ML estimates for known or invented materials (not calculations)

With ML-r2SCAN, we obtain for Ba2Pd3O8 (barium palladium oxide) [R-3m] a distance to the next conduction band of 0.19 eV. With ML-r²SCAN+rVV10, we obtain for K3TlIn2I6 (potassium thallium indium iodide) [C2/m] a distance to the next valence band of 0.249 eV. Calculations on a neutral missing Pd atom (V_Pd) in Ca-Pd-Ga compound CaPd2Ga [Pnma] (palladium chemical potential at its upper limit) with ML-r2SCAN yield a unrelaxed formation energy of 1.71 eV. With ML-r2SCAN, we obtain for Sc6TaN5 (scandium tantalum nitride) [Cmmm] a reflectance (450 nm) of 28.2 %. With ML-r2SCAN, we obtain for CsRbTa2O6 [Fd-3m] (at 300 K) a median free path (heat carriers) of 5.3 nm. Calculations on ThB2C [R-3m] with ML-r²SCAN+rVV10 yield a states at Fermi level of 0.216 per eV per atom. With ML-r2SCAN, we obtain for Y4GaS3 [Cmmm] a cohesive energy of 5.42 eV/atom. With ML-r2SCAN, we obtain for ZrPt2Si2 [P4/nmm] a hydrostatic bulk modulus of 195 GPa. With ML-r²SCAN+SOC, we obtain for KCaCdI5 (potassium calcium cadmium iodide) [C2/c] a valence spin splitting of 0.00 meV. With ML-r2SCAN, we obtain for K2GeO2 [C2/m] a vibrational free energy (600 K) of -128 meV/atom. With ML-r²SCAN+U, we obtain for SnMn2(PO4)2 [C2/m] a volume of 12.4 Å³ per atom. With ML-r²SCAN+U, we obtain for ordered K1.5Rb1.5MnAsO6 [Pmmm] a net moment of 0.000 μB per atom. Calculations on Y2TiSe5 (yttrium titanium selenide) [Pnma] with ML-r2SCAN yield a vibrational free energy (50 K) of 27.5 meV/atom. Calculations on a neutral Al vacancy in La3F4Al4 [Immm] with ML-r2SCAN yield a change of the net moment by a vacancy of 0.005 μB. With ML-r²SCAN+rVV10, we obtain for Ca6N2Se3 [R-3c] a mean phonon frequency of 211 cm-1. Calculations on the Ca-Sc-Zn compound Ca3ScZn4 [P4/mmm] with ML-r2SCAN yield a colour CIELAB (L*) of 75.5.